# A fitted model's guesses for materials that may not exist (not calculations)

Pd5RhFe2 (Pbam) by ML-r²SCAN, quasi-harmonic to first order => mean linear thermal expansion at 300 K by r2SCAN 12 10⁻⁶/K
Tl(0001) [P6_3/mmc]/BP(110) [F-43m], fit 2 by ML-r²SCAN+rVV10 (remark: this method failed a lab check) => work of separation 1.0 J/m²
BiPd6Ba2Te (C2/m) by ML-r²SCAN => bulk modulus 72 GPa
Rb5LaO4 (Pmmn) by ML-r²SCAN+rVV10 => electron effective mass 0.5 electron masses
GaInO3 (P6_3/mmc), O interstitial by ML-r²SCAN with HSE06 band edges (remark: further charges may be stable) => transition level above valence band (0/-1) 2.6 eV
AuGa/AlP(001) by ML-r²SCAN => interface energy 0.8 J/m²
CdS(110) [F-43m]/Na3PaF8(110) [I4/mmm] by ML-r²SCAN+rVV10 with HSE06 band edges => valence offset (film less substrate) 3.9 eV
interface of Al0.375In0.625As with MgSe (substrate: In0.3125Ga0.6875Sb(001)) by ML-HSE06 with spin–orbit coupling (remark: this method failed a lab check) => electron barrier from the first layer into the second 0.9 eV
Ga2BaSe3S (Ama2), temperature: 300 by ML-r²SCAN => mean lattice thermal conductivity with one isotope of each element at 300 K by the Boltzmann equation in r2SCAN 1.6 W/(m K)
RhBiS (P2_13), F substituting for S by ML-HSE (remark: further charges may be stable) => transition level above valence band (+1/0) 0.9 eV
Mo2AlMnO8 (P-1) by ML-r²SCAN+U => hole mass 10 m_e
Mg/α-Ga2O3(0001) by ML-r²SCAN with HSE06 band edges (remark: this method failed a lab check) => electron barrier -0.2 eV
Lu3Ga on amorphous HfO2 by ML-r²SCAN (remark: a learned potential made the glass) => unrelaxed work of separation 3.9 J/m²
MnCd2Br6 (P2_1/c), (111) facet, from the bulk band edges by ML-r²SCAN+rVV10 => ionization energy 6.9 eV
MnVTe3 (R-3), (10-11) surface by an ML model of the study of adsorption in HSE06+D4 (starting from r²SCAN's structures) => adsorption energy of H by HSE06+D4 0.3 eV
AlZn2LiS4 (Pmn2_1), (110) facet by ML-r²SCAN => surface energy 0.4 J/m²
Mn2Co3WO10 (P-4n2) by ML-r²SCAN+U => electron effective mass 1.8 electron masses
CrO3 (Ama2), P on Cr's site by ML-r²SCAN+rVV10 with HSE06 band edges (remark: further charges may be stable) => transition level above valence band (0/-1) 2.3 eV
GaSb(110) [F-43m]/CuInS2(101) [I-42d], fit 2 by ML-r²SCAN+rVV10 with HSE06 band edges => valence offset (film less substrate) 0.8 eV
Ni23Li2O24 (P2/m) by ML-r²SCAN => predicted band gap 2.2 eV
Ir (iridium) (Fm-3m), Ba at infinite dilution by ML-r²SCAN => heat of solution from its element 5.5 eV
a-Si0.42Ti0.32La0.26O1.87 by an ML model of a learned potential => density 4.0 g/cm³
MgSiAsP (I212121), interstitial P by ML-r²SCAN with HSE06 band edges (remark: further charges may be stable) => transition level above valence band (0/-1) 1.1 eV
IrZnLa2O6 (P2_1/c) by ML-PBEsol+U => electronic permittivity 7.7